According to ML-r²SCAN+rVV10, the Ca(001)/rock salt-type ZrC(001) interface (remark: this method failed a lab check) has a work of separation of 1.3 J/m².
At the ML-r2SCAN level, Ag2Ba4Pt (space group C2/m, monoclinic) shows an estimated band gap of 0.0 eV.
According to ML-r2SCAN, AlBCaO6Sr2 (space group Fddd, orthorhombic) has an electronic permittivity of 3.3.
According to ML-r2SCAN, K6MgS4 (space group P6_3mc, hexagonal) has an estimated band gap of 2.8 eV.
According to ML-r2SCAN, (Mo,Ga)O_x-inserted amorphous SiO2/HfO2 (inserted cations: 75% Mo, 25% Ga) (remark: a learned potential made the glass; this method failed a lab check; the HfO2 is largely crystalline) has a threshold shift of -0.11 V.
According to ML-r2SCAN, Al2Re (space group Immm, orthorhombic) has a formation energy of -0.3 eV/atom.
At the ML-r2SCAN level, the (310) magnesium tungsten oxide surface (space group I4_1/a, tetragonal) shows a surface energy of 0.6 J/m2.
According to ML-r²SCAN on a learned potential's paths, Pd migration by the interstitial mechanism in GaPd3 (space group I4/mmm) (path: the easiest) has a migration barrier of 0.2 eV.
At the ML-r²SCAN+rVV10 with HSE06 band edges level, the point defect v(Eu) in EuSc2Se4 (space group Pnma, orthorhombic) (in the growth that favours it most) (remark: further charges may be stable) shows a formation energy with Fermi level in mid gap of 0.3 eV.
According to ML-r2SCAN, the (11-20) As14Co12O19 surface (space group P-3, trigonal) (from the bulk band edges) has an ionization potential of 4.8 eV.
At the ML-r²SCAN+rVV10 level, Fd-3m TiW(111) [bcc (111)] on I4mm Pb2ZrTiO6(110) [perovskite (100)] (remark: this method failed a lab check) shows a work of separation of 3.1 J/m².
At the ML-r²SCAN+rVV10 with HSE06 band edges level, RbDyO2(0001)/MgTiO3(0001) (remark: 4f levels left out) shows a valence offset (film less substrate) of 2.5 eV.